Surrogate-model predictions for real and hypothetical materials (not calculations)

monoclinic Au8Ti2Y [C2/m, #12] by ML-r2SCAN meta-GGA -> interband ε2 (3 eV) 14
tetragonal BaInY2Zn4 [P4/mcc, #124] by ML-r2SCAN meta-GGA -> interband ε2 (3 eV) 12
cubic In7N2Y [F-43m, #216] by ML-r2SCAN meta-GGA -> interband ε2 (3 eV) 12
tetragonal AlCa2InO [P4/mmm, #123] by ML-r2SCAN meta-GGA -> interband ε2 (3 eV) 9
CaMn3Pt2 [P6/mmm] by ML-r2SCAN meta-GGA -> interband ε2 (3 eV) 11
tetragonal Ga4InPt3Y2 [P-4m2, #115] by ML-r2SCAN meta-GGA -> interband ε2 (3 eV) 10
cubic FeMnNbRu [F-43m, #216] by ML-r2SCAN meta-GGA -> interband ε2 (3 eV) 27
monoclinic Ag3Ga2Pt4 [C2/m, #12] by ML-r2SCAN meta-GGA -> interband ε2 (3 eV) 10
tetragonal Hf9P2Sb3Sc6 [I4mm, #107] by ML-r2SCAN meta-GGA -> interband ε2 (3 eV) 12
ScRh2Bi2 [P4122] by ML-r2SCAN meta-GGA -> interband ε2 (3 eV) 16
cubic Ga3GePt2 [Fm-3m, #225] by ML-r2SCAN meta-GGA -> interband ε2 (3 eV) 12
monoclinic Ag5Cu5Ta2 [C2/m, #12] by ML-r2SCAN meta-GGA -> interband ε2 (3 eV) 13
tetragonal Ba2La3MgPt4 [P-4m2, #115] by ML-r²SCAN+rVV10 -> interband ε2 (3 eV) 8
orthorhombic Ba2Ru5Zn3 [Pbca, #61] by ML-r2SCAN meta-GGA -> interband ε2 (3 eV) 15
orthorhombic BaGaPd2 [Pmmn, #59] by ML-r2SCAN meta-GGA -> interband ε2 (3 eV) 7.5
Sm3Y2Pt2Bi [I-42m] by ML-r2SCAN meta-GGA -> interband ε2 (3 eV) 11
rhombohedral Ag4Al2In2Y7Zn2 [R-3m, #166] by ML-r2SCAN meta-GGA -> interband ε2 (3 eV) 12
tetragonal Ag4Ca2Ge3P [P-4m2, #115] by ML-r2SCAN meta-GGA -> interband ε2 (3 eV) 11
cubic OsSc2Zn [Fm-3m, #225] by ML-r2SCAN meta-GGA -> interband ε2 (3 eV) 15
V3CrMn2 [P4/mmm] by ML-r2SCAN meta-GGA -> interband ε2 (3 eV) 27
monoclinic CCu2Te3 [P2_1/m, #11] by ML-r²SCAN+rVV10 -> interband ε2 (3 eV) 8
orthorhombic GaMg3Sr4 [Pmm2, #25] by ML-r2SCAN meta-GGA -> interband ε2 (3 eV) 4.7
orthorhombic Ir2RhSi2Y [Cmmm, #65] by ML-r2SCAN meta-GGA -> interband ε2 (3 eV) 11
monoclinic IrNi5Rh4 [C2/m, #12] by ML-r2SCAN meta-GGA -> interband ε2 (3 eV) 15